## Sr₄NF₅ in Immm, No. 71
ML-DFT-r2SCAN results
remark: without LO-TO splitting
highest optical phonon frequency at Γ: 426 1/cm